Surrogate-model predictions

compound & theory & work of separation W_sep [J m⁻²] \\
\hline
GaSb (100) covered by CoCr2O4 (100) & ML-predicted r²SCAN+rVV10 & 1.7 \\
AgAlS2 (101) covered by Y3Al5O12 (110) & ML-predicted r²SCAN+rVV10 & 1.3 \\